These calculated values have been blurred a little, so none is exact

{"compound": "diamond cubic Si", "space_group": "Fd-3m", "system": "Si interstitial immediately neighbouring a single Sb atom replacing Si", "method": "approximate HSE06", "remark": "the host may rearrange around Sb_Si–Si_i(-1)", "complex binding energy for total charge -1 [eV]": 0.42}
{"compound": "monoclinic HfO2", "system": "Ba on Hf's site next to La on Hf's site", "method": "approximate HSE06", "remark": "the host may rearrange around Ba_Hf–La_Hf(0); the host may rearrange around Ba_Hf(0)", "binding energy, neutral complex from neutral partners [eV]": 0.34}